{"formula": "orthorhombic LaMgPt", "sg": "Pnma, orthorhombic", "xc": "ML-DFT (r2SCAN)", "ΔE_f [eV/atom]": -1.0}
{"formula": "hexagonal AlO3Zr6", "sg": "P6_3/mmc, hexagonal", "xc": "ML-DFT (r2SCAN)", "ΔE_f [eV/atom]": -1.8}
{"formula": "monoclinic Mg6O8SSe3Te2", "sg": "P2_1, monoclinic", "xc": "ML-r²SCAN+rVV10", "ΔE_f [eV/atom]": -2.0}
{"formula": "tetragonal PtRh5", "sg": "P4/mmm, tetragonal", "xc": "ML-DFT (r2SCAN)", "ΔE_f [eV/atom]": 0.0}
{"formula": "orthorhombic Na3O4V", "sg": "Pmn2_1, orthorhombic", "xc": "ML-r²SCAN+rVV10", "ΔE_f [eV/atom]": -2.4}
{"formula": "rhombohedral Be3MgS4", "sg": "R3m, rhombohedral", "xc": "ML-optB86b-vdW", "ΔE_f [eV/atom]": -1.1}
{"formula": "orthorhombic AgGdTi2", "sg": "Pmmn, orthorhombic", "xc": "ML-DFT (r2SCAN)", "ΔE_f [eV/atom]": 0.0}
{"formula": "monoclinic AlBe2LiTe4", "sg": "P2_1, monoclinic", "xc": "ML-r²SCAN+rVV10", "ΔE_f [eV/atom]": -0.6}